Estimated by a model fitted to DFT

At the ML-estimated HSE level, Ga on O's site next to Y on Zr's site in monoclinic ZrO2 in P21/c shows an E$_{bind}$ (> 0 is attractive) for (Ga$_\text{O}$–Y$_\text{Zr}$)[2+] from Ga$_\text{O}$[3+] + Y$_\text{Zr}$[-] of 0.95 eV.